We used a machine-learned model to estimate what the named method would give for every value below; these are not calculations or measurements. Some random noise has been added.

Next is substitutional vanadium neighboring substitutional Sn in diamond cubic Si, where ML-predicted HSE06 hybrid DFT puts the pairing energy (neutral pair from neutral constituents, positive if bound) at 0.7 eV.
Entry for the ruthenium interstitial held at the Sb3V complex in Si (elemental silicon): ML-predicted HSE06 hybrid DFT interstitial detachment energy (cost of moving the added interstitial far from the cluster, all species neutral) = 2.2 eV.
As for the Hf–Ni complex ($\mathrm{Hf_{Ge}}$–$\mathrm{Ni_{i}}$) in α-germanium, the binding energy (positive if they attract) (between neutral defects) with ML-predicted HSE06 hybrid DFT comes out at 0.87 eV.
Entry for a beryllium–cobalt defect pair (Be_Ge–Co_i) in diamond-cubic Ge: ML-predicted HSE06 hybrid DFT pairing energy (neutral pair from neutral constituents, positive = bound) = about 1.5 eV.
For Ge on Si's site next to interstitial W in diamond cubic Si (Fd-3m), ML-predicted HSE06 hybrid DFT gives the Eb (energy cost of separating the pair) for neutral pair from neutral constituents as about 0.0 eV.
[ML-predicted HSE06 hybrid DFT] The interstitial detachment energy (cost of moving the added interstitial far from the cluster, all species neutral) for diamond-cubic Ge (Fd-3m) containing an interstitial silver atom attached to a vacancy decorated with four Sn on adjacent substitutional sites is 1.8 eV.
With ML-predicted HSE06 hybrid DFT, the binding energy of the added interstitial for α-germanium containing an extra sodium atom between lattice sites attached to a vacancy with four N on neighbouring lattice sites (remark: all defects neutral) is about 3.5 eV.
Note on tungsten on a lattice site next to zinc on a lattice site in diamond-cubic germanium: complex binding energy (positive = bound) for neutral pair from neutral constituents with ML-predicted HSE06 hybrid DFT is about -0.17 eV.
Evaluating the binding energy (positive if they attract) (between neutral defects) for the W_i-Hf_i associate in zinc-blende SiGe (modeled as an ordered alloy) with ML-predicted HSE06 hybrid DFT gives 1.24 eV.
ML-predicted HSE06 hybrid DFT E_bind for neutral pair from neutral constituents (energy cost of separating the pair) for an Al substitutional next to a Ca substitutional in silicon-I: about 1.2 eV.
The interstitial detachment energy (cost of moving the added interstitial far from the cluster, all species neutral) that ML-predicted HSE06 hybrid DFT assigns to the lithium interstitial held at the Al2V cluster in diamond cubic elemental silicon is about 1.1 eV.
Evaluating the capture energy (drop in energy on adding one neutral interstitial to the neutral cluster) for a vacancy whose nearest neighbours include two Te in α-Ge with zinc at an interstitial site attached with ML-predicted HSE06 hybrid DFT gives 3.02 eV.
